Note: every value here is a machine-learned estimate of the named method's result; none was calculated or measured. Some random noise has been added.

The Eb for neutral pair from neutral constituents (positive means attraction) obtained with ML-estimated HSE for a nearest-neighbor Bi_O–W_i pair in α-quartz germanium oxide is 1.4 eV.
The ML-estimated HSE value of the pair dissociation energy (energy needed to split the neutral pair into isolated neutral defects) for an extra N atom on the monolayer directly beside an extra F atom on the monolayer in 1L-MoS2 is about 0.7 eV.
Method: ML-estimated HSE; property: binding energy E_b (neutral pair from neutral constituents, isolated defects minus complex); structure: Au on Ce's site next to interstitial Li in ceria (CeO2) (Fm-3m); value: 4.0 eV.
Going by ML-estimated HSE, the complex binding energy for neutral pair from neutral constituents (positive means attraction) for the boron-sodium pair (B_i–Na_Ge) in rutile GeO2 (P42/mnm) should be about 6.29 eV.
Based on ML-estimated HSE, the binding energy (positive if they attract) (between neutral defects) for a pair made of In on the Zr site and interstitial Ta in ordered Hf0.5Zr0.5O2 (No. 7, ordered alloy structure) is estimated at about 5.3 eV.
The ML-estimated HSE functional places the pairing energy for neutral defects (positive means attraction) for an oxygen–silver defect pair (O$_{i}$–Ag$_{B}$) in cubic BN (F$\bar{4}$3m) at 1.1 eV.
For reference, the ML-estimated HSE association energy for neutral pair from neutral constituents (> 0 is attractive) for Se on O's site next to interstitial Fe in rhombohedral LaAlO3 (R-3c) is 0.28 eV.
The pair binding energy for neutral pair from neutral constituents (isolated defects minus complex) that ML-estimated HSE assigns to Ti_{In}–N_{i} in CuAu-type InGaAs2 (modeled as an ordered alloy) is about 2.37 eV.
The ML-estimated HSE result for the binding energy for neutral pair from neutral constituents (> 0 is attractive) of a W interstitial complexed with Bi substituting for Sr (W_i–Bi_Sr) in tetragonal STO is 1.4 eV.
When a complex of a single Ni adatom and a single Zr adatom at nearest-neighbour separation in 1L-MoSe2 is treated with ML-estimated HSE, the binding energy (drop in energy from two distant neutral defects to one neutral pair) is 2.2 eV.
Our ML-estimated HSE estimate of the pair binding energy (positive = bound) for neutral pair from neutral constituents for a nearest-neighbor Au_i–F_O pair in rutile TiO2 is about 1.29 eV.
Note that the ML-estimated HSE binding energy E_b (> 0 is attractive) for neutral defects for a germanium–tantalum defect pair (Ge_Sc–Ta_Sc) in cubic Sc2O3 is 0.37 eV.
The table lists the ML-estimated HSE association energy for neutral pair from neutral constituents (positive if bound) for the As-W pair (As_{Hf}–W_{Hf}) in HfZrO4 (Pc, an ordered alloy) as 4.8 eV.
Applied to the vacancy–As complex (V_{O}–As_{Hf}) in hafnon (hafnium silicate), ML-estimated HSE gives the pair binding energy (isolated defects minus complex) for neutral pair from neutral constituents as about 2.85 eV.
